Machine-learning estimates for real and hypothetical materials (not simulated directly).

With ML-r2SCAN, we obtain for a crystalline RuTi electrode on amorphous ZrO₂ (remark: a learned potential made the glass) an unrelaxed work of adhesion of 3.98 J m⁻².